Surrogate-model predictions

Crystal	Functional	Remark	Result
La(111) on BaO-ended BaZrO3(001) (cubic perovskite structure)	ML-predicted r2SCAN+rVV10	this method failed a lab check: a work of adhesion's change between two substrates	interface separation energy 1.09 J/m^2
Ti$_3$SiC$_2$(0001) (P6$_3$/mmc) on CaZnF$_4$(101) (I4$_1$/a)	ML-predicted r2SCAN+rVV10	this method failed a lab check: work of separation	work of separation per unit area 3.02 J/m^2
TbMg(100) (Pm-3m) on Rh$_2$O$_3$(100) (Pbcn)	ML-predicted r2SCAN+rVV10	this method failed a lab check: work of separation	work of separation per unit area 5.24 J/m^2
Fm-3m TiN(100) on I4/mcm Ta2Si(101)	ML-predicted r2SCAN+rVV10	-	work of separation per unit area 2.91 J/m^2
LiF(100) (Fm-3m) on BaZrN$_2$(001) (P4/nmm)	ML-predicted r2SCAN+rVV10	-	work of separation per unit area 0.45 J/m^2
NiSi$_2$(111) (Fm-3m) on Ba$_3$As$_2$O$_8$(0001) (R-3m)	ML-predicted r2SCAN+rVV10	this method failed a lab check: work of separation	work of separation per unit area 0.38 J/m^2
P63/mmc V2AlC(0001) on Cmcm BaPd(010)	ML-predicted r2SCAN+rVV10	-	work of separation per unit area 1.82 J/m^2
P63/mmc Mg(10-10) on Pnma Ca2Sn(001)	ML-predicted r2SCAN+rVV10	this method failed a lab check: work of separation	work of separation per unit area 1.05 J/m^2